{"formula": "hexagonal terbium (10-10) grown on monoclinic hafnium trisulfide (001)", "xc": "ML-r2SCAN+rVV10", "remark": "this method failed a lab check", "work of separation (WoS) [J/m2]": 3.11}
{"formula": "cubic indium antimonide (110) grown on cubic lanthanum dihydride (111)", "xc": "ML-r2SCAN+rVV10", "remark": "this method failed a lab check", "work of separation (WoS) [J/m2]": 1.14}
{"formula": "R-3c GaF3(10-14) on P42/mnm GeO2(100)", "xc": "ML-r2SCAN+rVV10", "remark": "this method failed a lab check", "work of separation (WoS) [J/m2]": 1.51}
{"formula": "orthorhombic Li2PdO2 (001) grown on tetragonal copper zinc germanium selenide (101)", "xc": "ML-r2SCAN+rVV10", "remark": "this method failed a lab check", "work of separation (WoS) [J/m2]": 0.53}
{"formula": "orthorhombic lead zirconate (011) grown on monoclinic arsenic telluride (100)", "xc": "ML-r2SCAN+rVV10", "remark": "this method failed a lab check", "work of separation (WoS) [J/m2]": 0.31}
{"formula": "hexagonal lanthanum (0001) grown on trigonal calcium metaantimonate (10-12), fit 2", "xc": "ML-r2SCAN+rVV10", "remark": "this method failed a lab check", "work of separation (WoS) [J/m2]": 4.76}
{"formula": "tetragonal Pd4Se (100) grown on rhombohedral alumina (0001), fit 2", "xc": "ML-r2SCAN+rVV10", "remark": "this method failed a lab check", "work of separation (WoS) [J/m2]": 1.56}
{"formula": "trigonal calcium iodide (0001) grown on cubic potassium chloride (100)", "xc": "ML-r2SCAN+rVV10", "remark": "this method failed a lab check", "work of separation (WoS) [J/m2]": 0.15}
{"formula": "P4/mmm MnAl(001) on I4/mmm Sr4As2O(001)", "xc": "ML-r2SCAN+rVV10", "remark": "this method failed a lab check", "work of separation (WoS) [J/m2]": 1.07}
{"formula": "stannite Cu2CdGeTe4 (110) grown on tetragonal barium orthoplumbate (001)", "xc": "ML-r2SCAN+rVV10", "remark": "this method failed a lab check", "work of separation (WoS) [J/m2]": 0.68}
{"formula": "rutile iridium oxide (110) grown on hexagonal molybdenum ditelluride (0001)", "xc": "ML-r2SCAN+rVV10", "remark": "this method failed a lab check", "work of separation (WoS) [J/m2]": 0.60}
{"formula": "hexagonal vanadium diboride (10-11) grown on tetragonal copper dialuminide (110), fit 4", "xc": "ML-r2SCAN+rVV10", "remark": "this method failed a lab check", "work of separation (WoS) [J/m2]": 2.64}
{"formula": "Fm-3m Rh(100) on P63mc AlN(0001)A", "xc": "ML-r2SCAN+rVV10", "remark": "this method failed a lab check", "work of separation (WoS) [J/m2]": 3.62}
{"formula": "P63/mcm Zr5Si3(10-10) on Pnma YScO3(001), fit 2", "xc": "ML-r2SCAN+rVV10", "remark": "this method failed a lab check", "work of separation (WoS) [J/m2]": 2.43}
{"formula": "cubic SrTl (110) grown on α-Pt2Si (112)", "xc": "ML-r2SCAN+rVV10", "remark": "this method failed a lab check", "work of separation (WoS) [J/m2]": 2.39}
{"formula": "rhombohedral B13C2 (01-12) grown on orthorhombic palladium disulfide (001)", "xc": "ML-r2SCAN+rVV10", "remark": "this method failed a lab check", "work of separation (WoS) [J/m2]": 1.90}
{"formula": "cubic cadmium fluoride (110) grown on tetragonal hafnium oxide (101)", "xc": "ML-r2SCAN+rVV10", "remark": "this method failed a lab check", "work of separation (WoS) [J/m2]": 1.59}
{"formula": "Pnma Fe3C(010) on P-3m1 CaMg2N2(0001)", "xc": "ML-r2SCAN+rVV10", "remark": "this method failed a lab check", "work of separation (WoS) [J/m2]": 1.97}
{"formula": "cubic indium phosphide (110) grown on orthorhombic YCuS2 (100)", "xc": "ML-r2SCAN+rVV10", "remark": "this method failed a lab check", "work of separation (WoS) [J/m2]": 0.63}
{"formula": "monoclinic zirconium tritelluride (10-1) grown on CsCl-type NdZn (100)", "xc": "ML-r2SCAN+rVV10", "remark": "this method failed a lab check", "work of separation (WoS) [J/m2]": 2.23}
{"formula": "F-43m TiPtSn(100) on Pnma TiSi(110)", "xc": "ML-r2SCAN+rVV10", "remark": "this method failed a lab check", "work of separation (WoS) [J/m2]": 2.63}
{"formula": "cubic strontium oxide (100) grown on tetragonal terbium oxytelluride (101)", "xc": "ML-r2SCAN+rVV10", "remark": "this method failed a lab check", "work of separation (WoS) [J/m2]": 1.00}
{"formula": "marcasite-type nickel diantimonide (010) grown on cubic zinc selenide (100), fit 2", "xc": "ML-r2SCAN+rVV10", "remark": "this method failed a lab check", "work of separation (WoS) [J/m2]": 0.71}
{"formula": "tetragonal barium titanate (210) grown on hexagonal LaCu2 (10-11)", "xc": "ML-r2SCAN+rVV10", "remark": "this method failed a lab check", "work of separation (WoS) [J/m2]": 1.98}